Crystal	Theory	Remark	Static relative permittivity εr
amorphous Si53Mg47 oxynitride with 11% N	ML-r²SCAN	a learned potential made the glass	7.41
amorphous Se68Ba25B7 oxide	ML-r²SCAN	a learned potential made the glass	9.9
amorphous Nb0.5Li0.22Al0.14Bi0.14O1.78	ML-r²SCAN	a learned potential made the glass	20.0
amorphous La0.44Ga0.41Al0.08B0.07O1.5	ML-r²SCAN	a learned potential made the glass	16.9
amorphous Al0.71Hf0.23Nb0.06O1.675	ML-r²SCAN	a learned potential made the glass	12.0
amorphous Zr48Hf32Al20 oxide	ML-r²SCAN	a learned potential made the glass	19.5
amorphous Zr oxynitride with 39% N	ML-r²SCAN	a learned potential made the glass	28.9
amorphous Zn53Ga23Si19Sn5 oxide	ML-r²SCAN	a learned potential made the glass	10.5
amorphous Mg0.65B0.18Zn0.17O1.09	ML-r²SCAN	a learned potential made the glass	9.4
amorphous Hf0.86Zr0.07Ti0.04Si0.03O2	ML-r²SCAN	a learned potential made the glass	19.3
amorphous As20Se74Te6	ML-r²SCAN	a learned potential made the glass	11.1
amorphous Ge32Sb3Se28Si37	ML-r²SCAN	a learned potential made the glass	15.4
amorphous Ga64Si36 oxide	ML-r²SCAN	a learned potential made the glass	7.9
amorphous Si0.48Zr0.24Ba0.14Zn0.14O1.72	ML-r²SCAN	a learned potential made the glass	10.1
amorphous Si0.52P0.23La0.14Ca0.11O1.935	ML-r²SCAN	a learned potential made the glass	7.02
amorphous HfSiLuOxNy (Hf:Si:Lu = 76:18:6, O:N = 47:53)	ML-r²SCAN	a learned potential made the glass	21.1
amorphous AlLaWOxNy (Al:La:W = 50:39:11, O:N = 57:43)	ML-r²SCAN	a learned potential made the glass	18.1
amorphous Si42Ge16Sn42	ML-r²SCAN	a learned potential made the glass	21.9
amorphous Si0.63Y0.32Zr0.05O1.84	ML-r²SCAN	a learned potential made the glass	8.6
amorphous Ge24Te41Se35	ML-r²SCAN	a learned potential made the glass	15.4
amorphous Bi0.53Ti0.32Ge0.15O1.735	ML-r²SCAN	a learned potential made the glass	25.2
amorphous Ca0.46Hf0.36Zn0.18O1.36	ML-r²SCAN	a learned potential made the glass	15.5
amorphous Ge51S49	ML-r²SCAN	a learned potential made the glass	19.1
amorphous Bi0.54Ta0.33B0.13O1.83	ML-r²SCAN	a learned potential made the glass	24.1